Neural-network predictions for real and hypothetical materials (not first-principles results).

| Compound | Space group | System | Method | Remark | Result |
|---|---|---|---|---|---|
| LiRhSe2 | R-3m | - | ML-DFT (r2SCAN) | - | low-frequency dielectric constant 25.4 |
| interface of In0.1875Ga0.8125Sb with InAs, strained to In0.875Al0.125As (001) | - | - | ML-HSE06+SOC | this method failed a lab check | valence band offset ΔEv (positive if lower in InAs) 0.72 eV |
| C7H9AuN4S2 | P-1 | neutral S vacancy, S-rich | ML-DFT (r2SCAN) | - | formation energy 0.92 eV |
| a-Ge0.56Al0.27Hf0.17O1.865 | - | - | ML-r2SCAN with HSE06's shift | a learned potential made the glass; this method failed a lab check | estimated optical gap E_opt from Tauc extrapolation 4.80 eV |
| elemental bismuth-II | - | dilute S solute | ML-r2SCAN+rVV10 | - | enthalpy of solution from the pure element 0.09 eV |
| crystalline Nb3Rh/a-HfO2, interfacial oxygen 2 nm⁻² | - | - | ML-DFT (r2SCAN) | a learned potential made the glass | work of separation with slabs frozen at the interface geometry 3.32 J m⁻² |
| LaGa0.5Sc0.5O3/SrHfO3 on SrHfO3(001) | - | - | an ML model of a dielectric-dependent hybrid+SOC | this method failed a lab check | valence band offset ΔEv (positive if lower in SrHfO3) 0.56 eV |
| Ni3Fe/a-ZrO2, interfacial oxygen 4.5 nm⁻² | - | - | ML-DFT (r2SCAN) | a learned potential made the glass; this method failed a lab check | effective work function 4.90 eV |
| NaBa3PaO6 | R-3c | - | ML-DFT (r2SCAN) | - | effective mass of a hole (m*h) 4.3 m_e |
| interface of InAs0.375P0.625 with AlAs0.375P0.625, strained to Ge (110) | - | - | ML-HSE06+SOC | this method failed a lab check | conduction band offset ΔEc (positive if lower in InAs0.375P0.625) 0.27 eV |
| interface of β-Al0.5Ga1.5O3 with β-AlIn0.5Ga0.5O3, strained to β-Al0.25In0.25Ga1.5O3 (−201) | - | - | an ML model of a dielectric-dependent hybrid+SOC | this method failed a lab check | valence band offset ΔEv (positive if lower in β-AlIn0.5Ga0.5O3) -0.17 eV |
| monolayer SnO on Co(0001) | - | - | ML-r2SCAN+rVV10 | - | unrelaxed interfacial cleavage energy 1.58 J m⁻² |
| crystalline RuPbC2/a-ZrO2, interfacial oxygen 2 nm⁻² | - | - | ML-DFT (r2SCAN) | a learned potential made the glass | work of separation with slabs frozen at the interface geometry 2.20 J m⁻² |
| R-3m Bi2Se3(0001) on P63/mcm Ti5Si3(0001) | - | - | ML-r2SCAN+rVV10 | this method failed a lab check | work per unit area to separate the interface into two free surfaces 2.61 J m⁻² |
| La2MgWO6 | P-1 | (010) surface, from the bulk band edges | ML-r2SCAN+U | - | valence band maximum below the vacuum level 3.76 eV |
| Sc3Ag7Zn4 | C2/m | Ag and Zn on each other's sites, charge: 0 | ML-DFT (r2SCAN) | - | ΔE for site exchange of a nearby atom pair -0.13 eV |
| Au5InSi | P4/mmm | - | ML-DFT (r2SCAN) | - | heat of formation -0.07 eV/atom |
| KSrBiPb3I6Cl6 | P-1 | neutral missing Cl atom, Cl-rich conditions | ML-r2SCAN+rVV10 | - | formation energy 3.19 eV |
| Ni with V in solid solution (550 K) | - | - | ML-DFT (r2SCAN) | - | grain boundary segregation free energy -0.19 eV |
| a-SmLaO3/GaN interface | - | - | ML-r2SCAN with hybrid band edges | a learned potential made the glass; this method failed a lab check; 4f levels left out | conduction band offset (CBO, barrier for electrons) 1.48 eV |
| R-3m AgScO2(0001) on Cmce Bi2TeO6(010) | - | - | ML-r2SCAN+rVV10 | this method failed a lab check | work per unit area to separate the interface into two free surfaces 1.28 J m⁻² |
| Ti with V in solid solution (800 K) | - | - | ML-DFT (r2SCAN) | - | grain boundary segregation free energy -0.24 eV |
| Mn6In2GaAg3Te12 | P21/c | for T = 300 K | ML-r2SCAN+rVV10 | - | monoisotopic lattice thermal conductivity 0.81 W/(m·K) |
| a-Si0.58Al0.33Sc0.09O1.79 | - | - | ML-DFT (r2SCAN) | a learned potential made the glass | energy of formation (E_form) -3.03 eV/atom |